Q: What does ML-r2SCAN+rVV10 give for tetragonal Y3InC (No. 79)?
A: The bulk modulus B_0 is 73 GPa.